Predictions of a model fitted to DFT for possibly hypothetical materials (not calculations).

When a (201) slab of Mg4V2Ag4SeS6O8 (Cmm2, No. 35) (from the bulk band edges) is calculated with ML-r2SCAN, the ionization energy is 5.8 eV.

When Ac3MnSi5 (P-62m, No. 189) is calculated with ML-r2SCAN, the estimated band gap Eg is 0.0 eV.

We ran ML-r2SCAN+rVV10 on 2L-TiVCl4 (remark: this method failed a lab check) and found that its work of separation W_sep is 0.21 J/m².

When KMg4Al9Si9O36 (P1) is calculated with ML-r2SCAN, the hole effective mass mp* is 13 m_e.

We ran ML-HSE06 on amorphous Al57Mg43 oxide (remark: a learned potential made the glass) and found that its estimated band gap Eg including band-tail states is 4.8 eV.

We ran ML-r2SCAN+U on the (111) surface of FeO (C2/m) (from the bulk band edges) and found that its ionization energy is 4.0 eV.

We ran ML-r2SCAN on Sr2Ca4Sb3F2 (I4/mmm, No. 139) and found that its estimated band gap Eg is 0.0 eV.

We ran ML-HSE06 on SrAgScS3 (C2/m, No. 12) and found that its estimated band gap Eg is 1.3 eV.

We ran ML-r2SCAN+rVV10 on P-3m1 NiTe2(0001) on Fm-3m Rb2PtCl6(100) (remark: this method failed a lab check) and found that its W_sep is 0.2 J/m².

When CaGaF6 (P-1, No. 2) is calculated with ML-r2SCAN+U (remark: without LO-TO splitting), the ω_max(Γ) is 575 1/cm.

When the (21-31) surface of Tb4Nd2S3O18 (R3) is calculated with ML-RPBE, the hydrogen adsorption energy calculated with the RPBE functional is 0.7 eV.

We ran ML-r2SCAN on a (210) slab of GaAl3P4 (P-43m, No. 215) (from the bulk band edges) and found that its ionization energy is 5.6 eV.

We ran ML-r2SCAN+rVV10 with HSE06 band edges on R-3 BaSnF6(01-12) on an I-42d CuInS2(101) substrate, coincidence cell 2 and found that its valence band offset ΔEv (positive if lower in the substrate) is -5.6 eV.

We ran an ML model of a dielectric-dependent hybrid + spin-orbit coupling on the KTaSe3/SrZrO3 interface, pseudomorphic on K0.5Ag0.5TaO3(001) (remark: this method failed a lab check) and found that its valence band offset ΔEv (positive if lower in the second layer) is 0.5 eV.

We ran ML-r2SCAN on SrRuPF (P4/nmm) and found that its estimated band gap Eg is 0.0 eV.

We ran ML-r2SCAN on Co2Te3 (R-3c, No. 167) and found that its B0 is 83 GPa.

We ran ML-r2SCAN+U on Cs2InMnF6 (I4/mmm, No. 139) and found that its effective mass of electrons is 1.5 m_e.

We ran ML-r2SCAN and r2SCAN+rVV10 on PdC2O5 (C2/c, No. 15) and found that its electronic part of the relative permittivity (εel) is 3.6.

When CaScRhAu (I4/mmm, No. 139) is calculated with ML-r2SCAN, the estimated band gap Eg is 0.0 eV.

We ran ML-r2SCAN+U on CaFeInTiO6 (Pmn21, No. 31) and found that its shear modulus μ is 82 GPa.

We ran ML-r2SCAN on Nb3Te on H-terminated diamond(001) and found that its interface energy is 1.3 J/m².

When P21/m Bi2In4S9(001) on P4/mmm TlAlF4(001) is calculated with ML-r2SCAN+rVV10 with HSE06 band edges, the valence band offset ΔEv (positive if lower in the substrate) is 1.2 eV.

When P2C3O11 (P321, No. 150) is calculated with ML-r2SCAN, the lattice contribution to the thermal conductivity at 300 K (directional average, single isotope per element, r2SCAN + BTE) is 1.9 W/mK.

When a (001) slab of NaScSn (P4/nmm, No. 129) (from the bulk band edges) is calculated with ML-r2SCAN, the ionization energy is 2.9 eV.